- ZnCaSe2 [P3m1]: ML-DFT (r2SCAN) hole mass 0.87 m_e
- ordered Cs0.25Rb0.25Na0.5Cl [P2/m, monoclinic]: ML-r²SCAN+rVV10 hole mass 3.5 m_e
- AgCaF5Sr [P4/nmm, tetragonal]: ML-DFT (r2SCAN) hole mass 4.9 m_e
- Cl4CoKRb [P21/m, monoclinic]: ML-r²SCAN+U+rVV10 hole mass 8.4 m_e
- C12H6O2Se2 [P21/c, monoclinic]: ML-r²SCAN+rVV10 hole mass 3.5 m_e
- Ac4OSe7 [P1, triclinic]: ML-r²SCAN+rVV10 hole mass 0.46 m_e
- Ba5In4Sb6 [Pmmn, orthorhombic]: ML-r²SCAN+rVV10 hole mass 0.52 m_e
- K2Se4Zn3 [P2221, orthorhombic]: ML-r²SCAN+rVV10 hole mass 0.97 m_e
- MgSTe2Zn2 [Cmc21, orthorhombic]: ML-r²SCAN+rVV10 hole mass 0.79 m_e
- Ga2H6O18P6Ra3 [R-3, rhombohedral]: ML-DFT (r2SCAN) hole mass 6.2 m_e
- MgHgSe2I2 [I41/acd]: ML-r²SCAN+rVV10 hole mass 1.62 m_e
- C2HfO5 [P1, triclinic]: ML-r²SCAN+rVV10 hole mass 2.38 m_e
- LiMn3Co7PO22 [P-1]: ML-r²SCAN+U hole mass 8.0 m_e
- Sr2HfTiSi12H12O20 [P-1]: ML-r²SCAN+rVV10 hole mass 9.9 m_e
- In2Sb3Sc [Cc, monoclinic]: ML-HSE06 with spin-orbit coupling where it matters, averaged at 300 K, over all directions mean hole mass in HSE06 0.49 mₑ
- AcLaO3 [Cm, monoclinic]: ML-DFT (r2SCAN) hole mass 2.88 m_e